1. Ga(010) on top of BeO(10−10): ML-r2SCAN+rVV10 (remark: this method failed a lab check) work of separation (WoS) 0.38 J/m²
2. Zn(0001) on top of SrO(110): ML-r2SCAN+rVV10 (remark: this method failed a lab check) work of separation (WoS) 1.34 J/m²
3. Ag(111) on top of CaWO$_4$(001): ML-r2SCAN+rVV10 (remark: this method failed a lab check) work of separation (WoS) 0.45 J/m²
4. Mo(110) on top of NaTaO$_3$(010): ML-r2SCAN+rVV10 (remark: this method failed a lab check) work of separation (WoS) 0.86 J/m²
5. NiAl(110) on top of O-terminated PtCoO$_2$(0001): ML-r2SCAN+rVV10 (remark: this method failed a lab check) work of separation (WoS) 3.34 J/m²
6. Zn(0001) on top of SrMoO$_4$(112): ML-r2SCAN+rVV10 (remark: this method failed a lab check) work of separation (WoS) 0.46 J/m²
7. TiAl(101) on top of Na$_2$O(110): ML-r2SCAN+rVV10 (remark: this method failed a lab check) work of separation (WoS) 1.68 J/m²
8. Cd(0001) on top of B-terminated VB$_2$(0001): ML-r2SCAN+rVV10 (remark: this method failed a lab check) work of separation (WoS) 1.68 J/m²